Within ML-DFT-r2SCAN, the calcium platinum telluride CaPtTe [No. 5] is found to have a Debye temperature from the mean phonon frequency of 233 K.

Within ML-DFT-r2SCAN, the lutetium tantalum oxide LuTaO4 [No. 88] is found to have a Debye temperature from the mean phonon frequency of 688 K.

Mg2ZnTe3 [Cc] was studied in ML-r2SCAN+rVV10, where its Debye temperature from the mean phonon frequency equals 287 K.

Within ML-r2SCAN+rVV10, GaAlSe3 [C2/m] is found to have a Debye temperature from the mean phonon frequency of 349 K.

the yttrium bromide Y2Br3 [No. 12] was studied in ML-r2SCAN+rVV10, where its Debye temperature from the mean phonon frequency equals 242 K.

Within ML-DFT-r2SCAN, BeGe2O5 [No. 15] is found to have a Debye temperature from the mean phonon frequency of 921 K.

Within ML-r2SCAN+U, HfCrSbO6 [No. 102] is found to have a Debye temperature from the mean phonon frequency of 758 K.

Within ML-DFT-r2SCAN, Pd4Ni4Co2Zn5Al5 [No. 12] is found to have a Debye temperature from the mean phonon frequency of 371 K.

Within ML-DFT-r2SCAN, BeZnTe4S5 [Pna21] is found to have a Debye temperature from the mean phonon frequency of 377 K.

KAgTiSe3 [C2/c] was studied in ML-r2SCAN+rVV10, where its Debye temperature from the mean phonon frequency equals 259 K.

Pd7NiTaSc5Y [No. 123] was studied in ML-DFT-r2SCAN, where its Debye temperature from the mean phonon frequency equals 262 K.

Within ML-DFT-r2SCAN, TiCu4Al5 [P4/mmm] is found to have a Debye temperature from the mean phonon frequency of 416 K.